Rough figures, taken from calculations and perturbed at random.

This section concerns the interface of CdSe1−xTex (x = 0.0625) with Hg0.3125Zn0.6875Se0.1875Te0.8125 on GaSb(001), whose conduction band offset ΔEc (positive if lower in CdSe0.9375Te0.0625) in approximate HSE06 + SOC is 0.47 eV.
In approximate HSE06 + SOC, the bulk-to-site segregation energy associated with substitutional Sn on Si site 10, coordinated by 4 Ti and 3 Si, on the film side of the interface between Si and amorphous Ti0.50Si0.50 (wide sample 10) is about -0.47 eV.
The approximate HSE06 result for the Eb (> 0 is attractive) for neutral defects of an interstitial H atom next to Cd replacing Ga in wurtzite GaN is 3.53 eV.
Within approximate r²SCAN, the highest TS energy among impurity hops for vacancy-mediated S diffusion on the O sublattice in bixbyite In2O3 (charge state +2) comes to about 1.64 eV.
Approximate HSE06 + SOC n-SBH change for P for Si in plane 2 (site 1, with 2 Ge and 2 Si as neighbours) at a contact of amorphous Ti0.50(Si,Ge)0.50 on Si0.5Ge0.5, sample 15: -0.40 eV.
Property: ε(+2/+1) − Ev; system: the O self-interstitial next to Mg replacing Zn in monoclinic GaInO4Zn (P2/m, modeled as an ordered alloy); approximate PBE0 value: about 0.1 eV.
